However they are worded, all statements below give machine-learned estimates of the named method's results, not calculations or measurements. Some random noise has been added.

Within the ML-estimated r2SCAN approximation, the segregation energy (best interface site versus semiconductor bulk, negative values favour pile-up) for an extra Zr atom between lattice sites at the plane of contact between Na and Ge(111) (remark: an idealized interface) takes the value -2.1 eV.
When the Pd_i defect at the interface that SiGe(001) forms with Nb5Si3 (remark: an idealized interface) is treated with ML-estimated r2SCAN, the segregation energy is -1.47 eV.
For a system consisting of an extra S atom between lattice sites sitting between the Zn film and the Si(111) surface (remark: an idealized interface), the ML-estimated r2SCAN interfacial segregation energy (energy at the preferred interface site, taking the semiconductor interior as zero) is about -2.0 eV.
ML-estimated r2SCAN puts the segregation energy (negative when the best interface site is more stable than a site inside the semiconductor) for vanadium at an interstitial site at the Ge(001) face beneath a layer of Ni2Si (remark: an idealized interface) at -2.77 eV.
Entry for a substitutional Al atom in the interfacial region of ZrSi2/SiGe(001) (remark: an idealized interface): ML-estimated r2SCAN segregation energy = -0.7 eV.
For one Ag atom in an interstitial position at the plane of contact between amorphous Al2O3 and Si(001) (remark: an idealized interface; a learned potential made the glass), we find the ML-estimated r2SCAN segregation energy to be -1.4 eV.
With ML-estimated r2SCAN, the interface segregation energy (lowest-energy interface site minus semiconductor bulk site) for substitutional Bi at an interface site in the Nb4N5/Si(001) stack (remark: an idealized interface) is -1.2 eV.
According to ML-estimated r2SCAN, the interface segregation energy (lowest-energy interface site minus semiconductor bulk site) for an extra Hf atom between lattice sites at the Hf5Ge3/Ge(111) interface (remark: an idealized interface) equals about -2.9 eV.
The ML-estimated r2SCAN functional places the interface segregation energy for interstitial Mo located at the Si(111)/Cu boundary (remark: an idealized interface) at about -1.2 eV.
The predicted dopant segregation energy (best interface site relative to the semiconductor interior, negative if the interface is preferred) for one Fe atom in an interstitial position sitting between the Al film and the SiGe(110) surface (remark: an idealized interface), using ML-estimated r2SCAN, is -2.6 eV.
With exchange and correlation described by ML-estimated r2SCAN, the segregation energy for P on the Si sublattice at the plane of contact between In (body-centred tetragonal) and Si(110) (remark: an idealized interface) is -0.5 eV.
In this work, the solute segregation energy (energy with the dopant at its preferred interface site less that with it in the semiconductor) for the Al_Ge substitutional defect at the buried interface of Rh2Ge (Co2Si type)-covered Ge(111) (remark: an idealized interface) at the ML-estimated r2SCAN level is about -0.6 eV.
The ML-estimated r2SCAN segregation energy per atom (most stable interface position minus a position inside the semiconductor) for an interface between NiAs and SiGe(001) containing substitutional Bi (remark: an idealized interface) is -1.0 eV.
The short answer is that the ML-estimated r2SCAN segregation energy (best interface site versus semiconductor bulk, negative values favour pile-up) for an extra Zr atom between lattice sites at an interface site in the Pt (fcc)/Si(110) stack (remark: an idealized interface) is about -2.60 eV.
For reference, the ML-estimated r2SCAN segregation energy (final minus initial energy as the dopant leaves the semiconductor interior for the best interface site) for an extra Ni atom between lattice sites at the SiGe(001) face beneath a layer of C49-TiSi2 (remark: an idealized interface) is -2.0 eV.
Using ML-estimated r2SCAN, we find that the interfacial segregation energy (energy at the preferred interface site, taking the semiconductor interior as zero) for C at a site normally held by Si at an interface site in the Ir2Si (Co2Si type)/Si(111) stack (remark: an idealized interface) is about -0.6 eV.
